Rough figures, taken from calculations and perturbed at random.

We report the approximate r2SCAN (VASP, relaxed, force limit: 0.01, spin orbit: False) segregation energy relative to the bulk for substitutional Sn on Si site 4 of plane 5, with 4 Si nearest neighbors, in sample 4 of an amorphous Ti0.33Si0.67 contact to Si as about 0.01 eV.
In this work, the unrelaxed work of separation W_sep for the 1L ZrSe2/Os(0001) interface (remark: the sheet didn't stay whole) at the approximate r2SCAN+rVV10 level is 1.9 J m⁻².
For a system consisting of the Si0.4375Ge0.5625/Si0.625Ge0.375 heterojunction on a (001) Si substrate, the approximate HSE06 + SOC barrier height for electrons going from the first layer to the second layer is -0.1 eV.
The approximate r²SCAN prediction for the barrier height for electrons going from GaAs to In0.5Ga0.5P of the interface between In0.5Ga0.5P and the GaAs(001) substrate is 0.18 eV.
Entry for Si migration by the vacancy mechanism in Rh (Fm-3m, fcc, on Rh's site, paired with a vacancy of Rh): approximate r²SCAN 3D migration energy barrier Em = 1.1 eV.
We report the approximate r²SCAN upper-bound migration barrier for 3D percolation for Ag hopping between interstitial positions in SnO2 (tin dioxide) (P42/mnm, no. 136, rutile, q = +2, unpaired electrons: 1) as about 1.34 eV.
With approximate r2SCAN+rVV10 with HSE06 band edges, the barrier height for holes going from the film to the substrate for R-3m KSmS2(10-14) on R-3m LiRhO2(10-14) (remark: 4f levels left out) is about -0.3 eV.
With exchange and correlation described by approximate HSE06 + SOC, the segregation energy relative to the bulk for S for Ge in the film (site 6, with 7 Ti and 2 Si as neighbours) at a contact of amorphous Ti0.62(Si,Ge)0.38 on Si0.5Ge0.5, sample 4 is -2.6 eV.
